Machine-learning estimates

Calculations on GeSi7C8 (P63mc) (at 300 K) with ML-r²SCAN yield an isotopically pure lattice thermal conductivity of 235 W/(m K).